crystal & symmetry & system & functional & RPBE ΔE_ads(*O) [eV] \\
\hline
Ca₂Ga₃Si & No. 25 & (100) surface & ML-RPBE & -1.6 \\